Estimated by a model fitted to DFT

At the ML-predicted r2SCAN+rVV10 level, P6/mmm YCu5(0001) on Cmcm CsCuO(010) (remark: this method failed a lab check: work of separation) shows an ideal work of separation of 0.47 J m⁻².
At the ML-predicted r2SCAN+rVV10 level, thorium dioxide (111) [Fm-3m] covered by SrMg2N2(0001) [P-3m1] shows an ideal work of separation of 0.82 J m⁻².
At the ML-predicted r2SCAN+rVV10 level, P4/mbm Nb3Si2(110) on I4/mcm Ir3Si(101) shows an ideal work of separation of 5.16 J m⁻².
At the ML-predicted r2SCAN+rVV10 level, sodium(111) [Im-3m] covered by Pd3Sn(110) [Pm-3m] shows an ideal work of separation of 1.81 J m⁻².
At the ML-predicted r2SCAN+rVV10 level, titanium dioxide (110) [P42/mnm] covered by PtIn2(110) [Fm-3m] (remark: this method failed a lab check: work of separation) shows an ideal work of separation of 1.01 J m⁻².
According to ML-predicted r2SCAN+rVV10, the calcium(001)/rock salt-type sodium chloride (110) interface (remark: this method failed a lab check: a work of adhesion's change between two substrates) has an ideal work of separation of 0.51 J m⁻².
At the ML-predicted r2SCAN+rVV10 level, Mo(110) on MgCO3(10−14) (calcite structure) (remark: this method failed a lab check: a work of adhesion's change between two substrates) shows an ideal work of separation of 0.75 J m⁻².
At the ML-predicted r2SCAN+rVV10 level, the rhenium(0001)/rock salt-type strontium oxide (001) interface (remark: this method failed a lab check: a work of adhesion's change between two substrates) shows an ideal work of separation of 1.01 J m⁻².
At the ML-predicted r2SCAN+rVV10 level, neodymium oxide (0001) [P-3m1] covered by Co2FeAl(111) [Fm-3m] (remark: this method failed a lab check: work of separation) shows an ideal work of separation of 2.09 J m⁻².
At the ML-predicted r2SCAN+rVV10 level, I41/amd TiO2(112) on I4/mmm BaO2(001) shows an ideal work of separation of 0.78 J m⁻².
At the ML-predicted r2SCAN+rVV10 level, chromium aluminum carbide (0001) [P63/mmc] covered by Ir3Si(110) [I4/mcm] shows an ideal work of separation of 6.09 J m⁻².
According to ML-predicted r2SCAN+rVV10, CaAgAs(10-10) [P-62m] covered by copper(110) [Fm-3m] (remark: this method failed a lab check: work of separation) has an ideal work of separation of 2.31 J m⁻².
At the ML-predicted r2SCAN+rVV10 level, KLaO2(10-14) [R-3m] covered by V6Si5(010) [Ibam] (remark: this method failed a lab check: work of separation) shows an ideal work of separation of 1.11 J m⁻².
According to ML-predicted r2SCAN+rVV10, Pd2B(010) [Pnnm] covered by yttrium phosphide (100) [Fm-3m] has an ideal work of separation of 1.81 J m⁻².
According to ML-predicted r2SCAN+rVV10, I-43d Y2C3(100) on Pm-3m ThRh3(100) has an ideal work of separation of 3.97 J m⁻².
According to ML-predicted r2SCAN+rVV10, titanium monoxide (20-1) [C2/m] covered by magnesium(10-11) [P63/mmc] has an ideal work of separation of 1.53 J m⁻².
According to ML-predicted r2SCAN+rVV10, the strontium(111)/rutile-type ruthenium dioxide (100) interface (remark: this method has passed no lab check, and failed one on pairs that react) has an ideal work of separation of 3.24 J m⁻².
At the ML-predicted r2SCAN+rVV10 level, Fd-3m PrPt2(110) on C2/c Pd5B2(100) shows an ideal work of separation of 3.12 J m⁻².
According to ML-predicted r2SCAN+rVV10, the beryllium(0001)/scheelite-type calcium tungstate (112) interface (remark: this method failed a lab check: a work of adhesion's change between two substrates) has an ideal work of separation of 0.7 J m⁻².
According to ML-predicted r2SCAN+rVV10, P63/mmc La(0001) on P63/m Nb3S4(11-20) has an ideal work of separation of 2.04 J m⁻².
At the ML-predicted r2SCAN+rVV10 level, germanium telluride (110) [Fm-3m] covered by potassium chloride (100) [Fm-3m] shows an ideal work of separation of 0.22 J m⁻².
At the ML-predicted r2SCAN+rVV10 level, zinc aluminum selenide (001) [I-4] covered by SrNbO3(010) [Pnma] (remark: this method failed a lab check: work of separation) shows an ideal work of separation of 1.44 J m⁻².
At the ML-predicted r2SCAN+rVV10 level, rhodium(100) [Fm-3m] covered by PtIn2(110) [Fm-3m] shows an ideal work of separation of 3.33 J m⁻².
At the ML-predicted r2SCAN+rVV10 level, P-421m BaSe3(001) on I222 Ag2BaSnSe4(001) shows an ideal work of separation of 0.65 J m⁻².